ML-r2SCAN+rVV10 predicts that a RbPrSe2(10-11) slab (No. 166) (from the bulk band edges) (remark: 4f levels left out) has an ionization potential (IP) of 4.55 eV.

ML-PBEsol + spin-orbit coupling gives LaAu2In4 (No. 62) an electron-phonon resistivity at 300 K of 41.1 μΩ cm.

ML-HSE06 gives a CaInHgSe3(111) slab (No. 2) (from the bulk band edges) an ionization potential (IP) of 5.68 eV.

ML-r²SCAN predicts that a spinel sodium wolframate(211) slab has an ionization potential (IP) of 6.33 eV.